# Properties predicted by machine learning (not calculations)

[ML-r2SCAN+rVV10 with HSE06 band edges] CuSe₂(010) [Pnnm]/GeTe(112̄0) [R3m] (remark: this method failed a lab check): n-type Schottky barrier height = 0.80 eV
[ML-r2SCAN meta-GGA] PdZn on H-terminated diamond(111): specific interface energy γi = 0.18 J m⁻²
[ML-HSE06 hybrid DFT] Zn₃MoF₇ [P4/mbm], (2 0 1) face, from the bulk band edges: ionisation energy = 6.42 eV
[ML-r2SCAN meta-GGA] amorphous Al57Si36Y7 oxide (remark: a learned potential made the glass): form. energy = -3.09 eV atom⁻¹
[ML-r2SCAN+U] VN₄O₁₂ [Pbcn]: conduction-band effective mass = 15.0 m₀
[ML-r2SCAN meta-GGA] TiMnOsAl [F-43m]: formation energy per atom = -0.52 eV atom⁻¹
[ML-HSE06 + spin-orbit coupling] Al0.625Ga0.375As/Al0.375Ga0.625As0.8125P0.1875 on GaAs(001) (remark: this method failed a lab check): VBO (first layer relative to the second layer) = -0.08 eV
[ML-r2SCAN+rVV10] CsRbK₂OBr₂ [I4mm]: effective hole mass = 1.73 m₀
[ML-r2SCAN meta-GGA] SrIrSi [P4/nmm], one silicon and one strontium atom with their lattice sites swapped, charge: 0: ΔE for site exchange of a nearby atom pair = 4.91 eV
[ML-HSE06 + spin-orbit coupling] In0.1875Ga0.8125P/In0.75Al0.25As on InAs0.375P0.625(001) (remark: this method failed a lab check): CBO (second layer relative to the first layer) = -0.20 eV
[ML-r2SCAN+rVV10] Ca₂Ta₂O₇(110) [Fd3̄m] covered by PdF₄(010) [Fdd2] (remark: this method failed a lab check): work of separation = 1.21 J m⁻²
[ML-DD-r2SCANH with spin-orbit coupling] Al₄GaAgSeS₇ [P4̄2m]: predicted band gap Eg = 3.40 eV
[ML-r2SCAN+rVV10] Ca2LaMoO5N [P21], (001) surface: ionisation energy = 5.02 eV
[ML-r2SCAN meta-GGA] Ti₃Sn₂Ru₆Au [Fm3̄m], (3 1 1) face: E_surf = 2.37 J m⁻²
[ML-r2SCAN meta-GGA] NiGaCrO₄ [P4₁22], (0 0 1) face: ionisation energy = 4.99 eV
[ML-r2SCAN meta-GGA] TcBO₄ [I4₁/amd], (1 1 8) face: E_surf = 0.87 J m⁻²